Estimated by a model fitted to DFT

Crystal, Theory, Remark, Ideal work of separation [J/m2]
Er(0001)/Ta₂N(10-10) interface, surrogate r²SCAN+rVV10, -, 3.53
P63/mmc La(0001) on F-43m AlP(111)A, surrogate r²SCAN+rVV10, this method failed a lab check: work of separation, 2.06
P6/mmm BaAg5(0001) on Fd-3m ZnAl2O4(111), surrogate r²SCAN+rVV10, this method failed a lab check: work of separation, 2.47
FeSe₂(001)/Ba₃In₂O₆(001) interface, surrogate r²SCAN+rVV10, -, 0.6
Cu₂HgSiTe₄(001)/ScPtSb(100) interface, surrogate r²SCAN+rVV10, -, 1.19
RuSi(110)/MgF₂(110) interface, surrogate r²SCAN+rVV10, -, 0.59
Co₂AlSi₂(01-11)/IrP₃(100) interface, surrogate r²SCAN+rVV10, this method failed a lab check: work of separation, 2.1
Ac(111)/Pt(110) interface, surrogate r²SCAN+rVV10, -, 4.74
Na(110)/tugarinovite-type WO₂(111) interface, surrogate r²SCAN+rVV10, "this method has passed no lab check, and failed one on pairs that react", 1.07
Sr₂Ru₃O₁₀(10-1)/RuS₂(100) interface, surrogate r²SCAN+rVV10, this method failed a lab check: work of separation, 1.59
HfB₂(11-20)/LiC(011) interface, surrogate r²SCAN+rVV10, this method failed a lab check: work of separation, 1.95
P63/mmc Mo2GaC(0001) on Fd-3m HfMo2(110), surrogate r²SCAN+rVV10, -, 5.12
NdMg₂(111)/CaCd₂Sb₂(0001) interface, surrogate r²SCAN+rVV10, this method failed a lab check: work of separation, 1.69
Fm-3m BaO(100) on Cmmm CdUO4(010), surrogate r²SCAN+rVV10, -, 0.51
RhSi(110)/AlAs(110) interface, surrogate r²SCAN+rVV10, this method failed a lab check: work of separation, 1.35
Pd(110)/InSe(0001) [P-6m2] interface, surrogate r²SCAN+rVV10, this method failed a lab check: work of separation, 1.23